The numbers that follow are not calculations or measurements: all are machine-learned estimates of what the specified method would give. Some random noise has been added.

Note on Pb(111)/molybdenum disilicide-type MoSi2(001) with 3.9 atoms/nm² of H between film and substrate (remark: not checked against measurements): work of separation (relaxed, with the impurity staying on whichever surface gives the lower energy) with ML-estimated r2SCAN is 0.81 J/m².
ML-estimated r2SCAN | a layer of Rh(111) on a substrate of PtSi(011) (MnP structure) with N at a dose of 5.1e14 cm^-2 sandwiched between them (remark: not checked against measurements) | relaxed interfacial work of separation | 1.90 J/m2
For the interface between Cu(111) and BaO-ended cubic perovskite-type BaZrO3(001) containing Cl at an areal density of 11.4 nm^-2 (remark: not checked against measurements), the relaxed work of adhesion expected from ML-estimated r2SCAN is 0.68 J/m².
We consider the Mo(110)/Mo2N(001) (anti-anatase structure) boundary decorated with P impurities at 5.5e14 cm⁻² (remark: this method has passed no lab check, and failed one on pairs that react), for which the ML-estimated r2SCAN+rVV10 relaxed work of separation (cost per unit area of detaching the film, with the impurity on the more favourable face) is 2.7 J/m².
With ML-estimated r2SCAN+rVV10, the interfacial work of separation for an overlayer of Au(111) on Sr-ended cubic perovskite-type SrVO3(001) with a sheet density of 3.4e14 Al atoms per cm² at the buried interface (remark: this method has passed no lab check, and failed one on pairs that react) is 1.6 J/m².
If ML-estimated r2SCAN is used for In(101) on rock salt-type LiF(001) with 5.4e14 Zr atoms per square centimetre where the two meet (remark: not checked against measurements), the resulting relaxed film-substrate work of separation is 0.6 J/m2.
Estimated relaxed separation work for an overlayer of Pd(111) on TiN(110) (rock salt structure) with 6.8 O atoms per square nanometre at the buried interface (remark: not checked against measurements) (ML-estimated r2SCAN): 0.86 J/m2.
The ML-estimated r2SCAN+rVV10 functional places the relaxed separation energy per unit area for N-ended Ti3AlN(001) (antiperovskite structure) coated with Al(111), with Cl at 0.17 monolayer coverage at the boundary (remark: this method has passed no lab check, and failed one on pairs that react) at 1.05 J/m².
The ML-estimated r2SCAN work of adhesion (energy per area to part the interface into relaxed surfaces, leaving the impurity where the energy is lower) for the Ti(0001)/WC-ended W2C(110) (ζ-Fe2N structure) boundary decorated with 5.0e14 B atoms per square centimetre (remark: not checked against measurements) is 5.0 J/m2.
ML-estimated r2SCAN+rVV10 puts the relaxed separation work (lower of the values for leaving the impurity on the film or on the substrate) for the RuAl(110)/rhombohedral MoB2-type MoB2(10-14) boundary decorated with Al at a dose of 9.6e14 cm^-2 (remark: this method has passed no lab check, and failed one on pairs that react) at about 2.9 J/m².
With ML-estimated r2SCAN, the relaxed work of separation (cost per unit area of detaching the film, with the impurity on the more favourable face) for Mg(0001) on HfO2(-111) (baddeleyite structure) with B at a coverage of 1.10 ML where the two meet (remark: not checked against measurements) is 0.6 J/m2.
Q: What is the ML-estimated r2SCAN+rVV10 separation energy per unit area (after relaxation, impurity kept on the side that minimizes the energy) for a layer of NiAl(110) on a substrate of rock salt-type TaN(110) with 8.6e14 N atoms per square centimetre sandwiched between them (remark: this method has passed no lab check, and failed one on pairs that react)? A: 1.4 J/m2.
For the Sc(0001)/B-ended aluminium diboride-type ZrB2(0001) junction incorporating N impurities at 4.9e14 cm⁻² (remark: not checked against measurements), ML-estimated r2SCAN gives the interfacial work of separation as 4.85 J/m2.
